Estimates for ideal, clean interfaces

Crystal & Method & Remark & Result \\
\hline
P-6m2 ZrTe(10-10) on Fd-3m MgSc2S4(100) & estimated r2SCAN+rVV10 & this method failed a lab check: work of separation & separation work 0.51 J m-2 \\
P-4m2 InGaAs2(001) [zincblende (100)] on R-3m NaInSe2(10-14) & estimated r2SCAN+rVV10 & - & separation work 0.7 J m-2 \\
P63mc BeO(10-10) on C2/m Ga4GeO8(20-1) & estimated r2SCAN+rVV10 & - & separation work 0.68 J m-2 \\
SeO2(100) with a CaCO3(0001) overlayer & estimated r2SCAN+rVV10 & - & separation work 0.82 J m-2 \\
P63/mmc Os(10-10) on Pnma BeAl2O4(100) & estimated r2SCAN+rVV10 & this method failed a lab check: work of separation & separation work 2.62 J m-2 \\
YCuS2(100) with a ScAs(100) overlayer & estimated r2SCAN+rVV10 & this method failed a lab check: work of separation & separation work 0.82 J m-2 \\
AgScSe2(10-12) with a Pd(100) overlayer & estimated r2SCAN+rVV10 & this method failed a lab check: work of separation & separation work 2.01 J m-2 \\
AlGaAs2(100) [zincblende (110)] with a Cu3Al(100) overlayer & estimated r2SCAN+rVV10 & this method failed a lab check: work of separation & separation work 1.53 J m-2 \\
IrGe(001) with a HfSi(110) overlayer & estimated r2SCAN+rVV10 & - & separation work 3.15 J m-2 \\
F-43m BeSe(100) on Pca21 ZrO2(100) & estimated r2SCAN+rVV10 & - & separation work 1.8 J m-2 \\
Co2Al9(101) with a Ti(0001) overlayer & estimated r2SCAN+rVV10 & - & separation work 3.9 J m-2 \\
K2SnCl6(110) with an AlInAs2(100) [zincblende (110)] overlayer & estimated r2SCAN+rVV10 & - & separation work 0.35 J m-2 \\
Os(0001) with a ZrSi2(021) overlayer & estimated r2SCAN+rVV10 & - & separation work 4.47 J m-2 \\
VIr3(110) with an Y2C(0001) overlayer & estimated r2SCAN+rVV10 & - & separation work 3.96 J m-2 \\
CaZn2As2(10-11) with an YSe(100) overlayer & estimated r2SCAN+rVV10 & this method failed a lab check: work of separation & separation work 0.81 J m-2 \\
KNO3(11-20) with a VB(001) overlayer & estimated r2SCAN+rVV10 & this method failed a lab check: work of separation & separation work 1.27 J m-2 \\
MoP(0001) with a BaMoO3(110) overlayer & estimated r2SCAN+rVV10 & - & separation work 2.47 J m-2 \\
InBi(001) with a V3Sb(100) overlayer & estimated r2SCAN+rVV10 & - & separation work 2.1 J m-2 \\
LuS(100) with an Al(100) overlayer & estimated r2SCAN+rVV10 & - & separation work 1.42 J m-2 \\
HfGeO4(001) with a Zr2Si(001) overlayer & estimated r2SCAN+rVV10 & this method failed a lab check: work of separation & separation work 3.23 J m-2 \\
PdHg(101) with a Ta(100) overlayer & estimated r2SCAN+rVV10 & - & separation work 3.34 J m-2 \\
Cu6Sn5(001) with a ScRh3(100) overlayer & estimated r2SCAN+rVV10 & - & separation work 3.61 J m-2 \\
P4/mbm RbAlF4(001) on I4/mmm CsAuCl3(001) & estimated r2SCAN+rVV10 & - & separation work 0.19 J m-2 \\
ilmenite-type CaSnO3(01-12) with a Sc2O2S(0001) overlayer & estimated r2SCAN+rVV10 & - & separation work 1.32 J m-2 \\
I41/a BaWO4(101) on P63/mmc Al5C3N(0001) & estimated r2SCAN+rVV10 & - & separation work 0.61 J m-2 \\
film of Zn(0001) on ZnTiO3(0001) (ilmenite type) & estimated r2SCAN+rVV10 & this method failed a lab check: a work of adhesion's change between two substrates & ideal work of separation (W_sep) 0.97 J m-2 \\
TiAl(101) on YB-ended YB2(11−21) (aluminium diboride structure) & estimated r2SCAN+rVV10 & this method has passed no lab check, and failed one on pairs that react & ideal work of separation (W_sep) 3.25 J m-2 \\
film of Zr(0001) on TiC(001) (rock salt type) & estimated r2SCAN+rVV10 & this method has passed no lab check, and failed one on pairs that react & ideal work of separation (W_sep) 3.63 J m-2 \\
CuGaSe2(101) with an In(110) overlayer & estimated r2SCAN+rVV10 & this method failed a lab check: work of separation & separation work 0.76 J m-2 \\
film of Mo(110) on TaB(111) (CrB type) & estimated r2SCAN+rVV10 & this method has passed no lab check, and failed one on pairs that react & ideal work of separation (W_sep) 5.08 J m-2 \\
Pnma TaVO5(101) on P212121 BaSiO3(001) & estimated r2SCAN+rVV10 & - & separation work 0.39 J m-2 \\
CrN(100) with a TaNi2(110) overlayer & estimated r2SCAN+rVV10 & this method failed a lab check: work of separation & separation work 2.43 J m-2 \\